Surrogate-model predictions

1. hexagonal SrPd5 (0001)/rhombohedral MgAl2Se4 (0001) stack: estimated r2SCAN+rVV10 (remark: this method failed a lab check: work of separation) ideal work of separation 0.91 J/m2
2. fcc Ag (100)/tetragonal Mo5Si3 (110) stack: estimated r2SCAN+rVV10 ideal work of separation 2.55 J/m2
3. Pm-3m TmAu(110) on P213 PtAl(100): estimated r2SCAN+rVV10 ideal work of separation 2.85 J/m2
4. orthorhombic Pt2Ge3 (201)/monoclinic TaS3 (10-2) stack: estimated r2SCAN+rVV10 ideal work of separation 0.69 J/m2
5. hexagonal NbB2 (10-11)/orthorhombic GeSe (100) stack: estimated r2SCAN+rVV10 (remark: this method failed a lab check: work of separation) ideal work of separation 0.92 J/m2
6. rhombohedral Bi3Se4 (0001)/orthorhombic FeAl6 (001) stack: estimated r2SCAN+rVV10 ideal work of separation 1.5 J/m2
7. hexagonal SrPd5 (11-21)/ε-ZnO2H2 (001) stack: estimated r2SCAN+rVV10 (remark: this method failed a lab check: work of separation) ideal work of separation 1.39 J/m2
8. P-3m1 Sc2C(0001) on P63/m Nb3S4(11-20): estimated r2SCAN+rVV10 ideal work of separation 2.48 J/m2
9. P63/mmc Ru(10-10) on I4122 CdAs2(100): estimated r2SCAN+rVV10 (remark: this method failed a lab check: work of separation) ideal work of separation 2.53 J/m2
10. NaTl-type LiGa (100)/cubic CoSi (100) stack: estimated r2SCAN+rVV10 ideal work of separation 2.43 J/m2
11. Mg (0001) bonded to TiSi2 (111) (C54 structure): estimated r2SCAN+rVV10 (remark: this method has passed no lab check, and failed one on pairs that react) ideal work of separation 1.45 J/m2
12. hexagonal BeO (10-10)/rhombohedral NaErS2 (0001) stack: estimated r2SCAN+rVV10 ideal work of separation 0.36 J/m2
13. Fm-3m Al(110) on P3121 GeO2(10-11): estimated r2SCAN+rVV10 (remark: this method failed a lab check: work of separation) ideal work of separation 1.8 J/m2
14. spinel Co3O4 (111)/monoclinic Al2O3 (100) stack: estimated r2SCAN+rVV10 ideal work of separation 0.85 J/m2
15. Cu (001) bonded to VSi2 (0001) (C40 type): estimated r2SCAN+rVV10 (remark: this method has passed no lab check, and failed one on pairs that react) ideal work of separation 3.36 J/m2
16. Fm-3m Cs2PtCl6(110) on P-3m1 Mg3Nb6O11(11-20): estimated r2SCAN+rVV10 ideal work of separation 1.51 J/m2